Estimated by a model fitted to DFT

formula & theory & remark & ideal work of separation [J/m^2] \\
\hline
cubic KZnF$_3$(100) on top of cubic SrZrO$_3$(100) & ML-estimated r2SCAN+rVV10 & - & 2.4 \\
CaTiO$_3$(001)/Be(0001) interface & ML-estimated r2SCAN+rVV10 & this method failed a lab check: a work of adhesion's change between two substrates & 1.1 \\
D03 LaMg$_3$(110) on top of B2 SmRh(100) & ML-estimated r2SCAN+rVV10 & - & 3 \\
full-Heusler Co$_2$FeAl(100) on top of tetragonal TaAs(001) & ML-estimated r2SCAN+rVV10 & - & 4.8 \\
orthorhombic perovskite NaMgF$_3$(010) on top of cubic LiBr(100) & ML-estimated r2SCAN+rVV10 & - & 0.7 \\
monoclinic BaBiO$_3$(10-1) on top of cubic SnF$_3$(110) & ML-estimated r2SCAN+rVV10 & - & 1.6 \\
Ti$_5$Si$_3$(10−10)/CuAu(101) interface & ML-estimated r2SCAN+rVV10 & this method has passed no lab check, and failed one on pairs that react & 3.4 \\
orthorhombic Ni$_2$Si(001) on top of body-centered cubic Na(100) & ML-estimated r2SCAN+rVV10 & - & 1.6 \\
cubic Fe(110) on top of tetragonal Ni$_2$B(110) & ML-estimated r2SCAN+rVV10 & - & 4.4 \\
tetragonal YSi$_2$(001) on top of cubic LaRh$_2$(100) & ML-estimated r2SCAN+rVV10 & - & 4 \\
LaPO$_4$(001)/Au(111) interface & ML-estimated r2SCAN+rVV10 & this method failed a lab check: a work of adhesion's change between two substrates & 0.6 \\
CuAu-I-type MnPt(110) on top of fcc Cu(111) & ML-estimated r2SCAN+rVV10 & - & 3.3 \\
cubic Mo$_3$Ga(100) on top of M-LiTa$_3$O$_8$(110) & ML-estimated r2SCAN+rVV10 & this method failed a lab check: work of separation & 1.5 \\
tetragonal Hf$_3$Ge$_2$(100) on top of antifluorite Rh$_2$P(110) & ML-estimated r2SCAN+rVV10 & - & 3.6 \\
ZnAl$_2$O$_4$(001)/Al(001) interface & ML-estimated r2SCAN+rVV10 & this method failed a lab check: a work of adhesion's change between two substrates & 1.3 \\
orthorhombic Cr$_3$C$_2$(100) on top of tetragonal CuInSe$_2$(110) & ML-estimated r2SCAN+rVV10 & this method failed a lab check: work of separation & 2.4 \\
β-Co(100) on top of monoclinic Al$_2$Ge$_2$O$_7$(110) & ML-estimated r2SCAN+rVV10 & this method failed a lab check: work of separation & 1.2 \\
TiSi$_2$(010) (Cmcm) on top of hexagonal V$_2$AlC(0001) & ML-estimated r2SCAN+rVV10 & - & 5.1 \\
CsCl-type PrMg(110) on top of cubic BaSe(100) & ML-estimated r2SCAN+rVV10 & this method failed a lab check: work of separation & 0.6 \\
tetragonal BaO$_2$(001) on top of cubic CoCr$_2$O$_4$(100) & ML-estimated r2SCAN+rVV10 & - & 0.8 \\
P-3m1 Ta2C(10-10) on Pnma SrCaSi(101) & ML-estimated r2SCAN+rVV10 & this method failed a lab check: work of separation & 2.6 \\
P42/mbc SeO2(100) on R-3m Ba2NF(10-14) & ML-estimated r2SCAN+rVV10 & - & 1 \\
cubic LaRh$_2$(111) on top of tetragonal FePd(101) & ML-estimated r2SCAN+rVV10 & - & 2.9 \\
Fm-3m PbTe(111) on Cmcm BaZnOS(011) & ML-estimated r2SCAN+rVV10 & - & 0.5 \\